Learned estimates of DFT results for real and hypothetical materials

Cs6PbCl8 (space group R-3) was studied in ML-r2SCAN shifted to the HSE06 gap+SOC, where its birefringence in the long-wavelength limit equals 0.0032.

SrSe (space group Fm$\bar{3}$m) was studied in ML-r2SCAN+rVV10 and r2SCAN, where its polaronic electron mass equals 0.56 m0.